Estimates, from a fitted model

For each compound: ML-estimated static dielectric constant ε(0); ML-estimated energy of formation [eV atom⁻¹]
Yb3AsO7 = 13.8 -3.13
P4Co2O = 19.1 -0.71
LuTeBrO3 = 9.8 -2.25
P21/c InK3S3 = 7.9 -1.29
I-4 NaGeCoO4 = 7.4 -1.81
Sr3MnTa2O9 = 31.2 -3.18
Pr4Ni3Ag2W2O16 = 19.7 -2.40
Ca2MgMoO6 = 19.7 -2.89
Ru0.45Ir0.55Se2 = 19.0 -0.48
Zn4Ta2O9 (P-3c1, trigonal) = 14.8 -2.42
MnB2Cl2O3 = 6.0 -2.14
MoNaO8PrW = 11.9 -2.57
Al4La2O9 (Pbam, orthorhombic) = 13.2 -3.58
MnVH2O5 = 9.2 -1.84
double perovskite Nd2MnNiO6 = 18.3 -2.81
Cu4LaGa3O10 = 15.8 -1.80
Ca4Gd2Nb3GaO16 = 26.0 -3.26
TaAg2Se4 = 7.6 -0.46
Ba2DySbIn0.0005Ce0.0175O6.04 (I4/m, tetragonal) = 19.8 -3.04
Li4SO5 = 6.2 -2.25
AlYSn2Ta4O15 = 45.3 -2.93
Ca4Ir3O10 = 15.5 -2.08
KLiMo3O10 (Pnma, orthorhombic) = 11.3 -2.08
CdCo2NaO12V3 = 9.9 -2.02